Predictions of a model fitted to DFT for possibly hypothetical materials

Calculations on calcium zirconate (space group #63) with ML-r2SCAN yield an average linear thermal expansion coefficient at 300 K of 9.2 ×10⁻⁶ K⁻¹.
With ML-r2SCAN+rVV10, quasi-harmonic to first order, we obtain for Bi20Se3 (space group P-3m1) a direction-averaged linear expansion coefficient αL(300 K) computed with the r2SCAN functional of 13.7 ×10⁻⁶ K⁻¹.
Calculations on Ag2Fe3Co (space group #212) with ML-r2SCAN, quasi-harmonic to first order yield a direction-averaged linear expansion coefficient αL(300 K) computed with the r2SCAN functional of 14.9 ×10⁻⁶ K⁻¹.
With ML-r2SCAN, quasi-harmonic to first order, we obtain for Ca2Mn3Co (space group P4332) a direction-averaged linear expansion coefficient αL(300 K) computed with the r2SCAN functional of 15.9 ×10⁻⁶ K⁻¹.
Calculations on Sr4ScAlV2O12 (space group #225) with ML-r2SCAN, quasi-harmonic to first order yield a direction-averaged linear expansion coefficient αL(300 K) computed with the r2SCAN functional of 11.9 ×10⁻⁶ K⁻¹.
With ML-r2SCAN+rVV10, we obtain for WOS (space group P-6m2) an average linear thermal expansion coefficient at 300 K of 6.2 ×10⁻⁶ K⁻¹.
Calculations on K2BeGeO4 (space group I-4) with ML-r2SCAN, quasi-harmonic to first order yield a direction-averaged linear expansion coefficient αL(300 K) computed with the r2SCAN functional of 13.6 ×10⁻⁶ K⁻¹.
With ML-r2SCAN, we obtain for zircon-type thulium vanadate an average linear thermal expansion coefficient at 300 K of 3.8 ×10⁻⁶ K⁻¹.
With ML-r2SCAN, we obtain for VSi (space group Fm-3m) an average linear thermal expansion coefficient at 300 K of 9.3 ×10⁻⁶ K⁻¹.
Calculations on Ba2AlSiSn6Pt6 (space group #107) with ML-r2SCAN+rVV10, quasi-harmonic to first order yield a direction-averaged linear expansion coefficient αL(300 K) computed with the r2SCAN functional of 11.3 ×10⁻⁶ K⁻¹.
Calculations on Si2Ag3Au (space group #189) with ML-r2SCAN yield an average linear thermal expansion coefficient at 300 K of 19.2 ×10⁻⁶ K⁻¹.
Calculations on gallium vanadate (space group #63) with ML-r2SCAN, quasi-harmonic to first order yield a direction-averaged linear expansion coefficient αL(300 K) computed with the r2SCAN functional of 7.3 ×10⁻⁶ K⁻¹.
Calculations on V2GeAl (space group #194) with ML-r2SCAN, quasi-harmonic to first order yield a direction-averaged linear expansion coefficient αL(300 K) computed with the r2SCAN functional of 9.6 ×10⁻⁶ K⁻¹.
With ML-r2SCAN+rVV10, we obtain for PtSe2 (space group Pbca) an average linear thermal expansion coefficient at 300 K of 7.4 ×10⁻⁶ K⁻¹.
Calculations on RbTmO2 (space group #166) with ML-r2SCAN, quasi-harmonic to first order yield a direction-averaged linear expansion coefficient αL(300 K) computed with the r2SCAN functional of 12.2 ×10⁻⁶ K⁻¹.
With ML-r2SCAN, quasi-harmonic to first order, we obtain for PtAuAsS2 (space group Cmc21) a direction-averaged linear expansion coefficient αL(300 K) computed with the r2SCAN functional of 6.5 ×10⁻⁶ K⁻¹.